{"formula": "P6/mmm YGa2(10-11) on Pna21 CdP2(010)", "xc": "ML-r2SCAN+rVV10 with HSE06 band edges", "remark": "this method failed a lab check", "barrier height ΦBn [eV]": 1.14}
{"formula": "Hf2Ge4Te13Ru3Se2", "sg": "C2/m", "case": "temperature: 300", "xc": "ML-r2SCAN+rVV10", "κL (avg., isotopically pure, 300 K, r2SCAN-BTE) [W m⁻¹ K⁻¹]": 4.3}
{"formula": "PbMg3Cd8Se12", "sg": "P1", "xc": "ML-HSEsol", "estimated band gap [eV]": 1.46}
{"formula": "Sc6ZnSi2S14", "sg": "P3", "xc": "ML-hybrid DFT (HSE06)", "ε∞": 6.75}
{"formula": "Sr3Ca4CdCl12F4", "sg": "Pmc2_1", "case": "at 300 K", "xc": "ML-DFT (r2SCAN)", "monoisotopic lattice thermal conductivity [W m⁻¹ K⁻¹]": 0.78}
{"formula": "glassy yttrium titanium oxide (Ti/(Y+Ti) = 0.49)", "xc": "ML-r2SCAN with HSE06's shift", "remark": "a learned potential made the glass; this method failed a lab check", "estimated Tauc band gap [eV]": 4.41}
{"formula": "amorphous Si82Ba8Ga6B4 oxynitride with 7% N", "xc": "ML-DFT (r2SCAN)", "remark": "a learned potential made the glass", "zero-frequency dielectric constant": 5.31}
{"formula": "La2Nb2N3", "sg": "C2/m", "case": "(001) slab", "xc": "ML-DFT (r2SCAN)", "H adsorption energy (r2SCAN) [eV]": -1.19}